| Compound | Space group | Functional | Electronic density of states at the Fermi level N(EF) [per eV per atom] |
|---|---|---|---|
| AlGe28C3 | I-43m | ML-r2SCAN meta-GGA | 0.151 |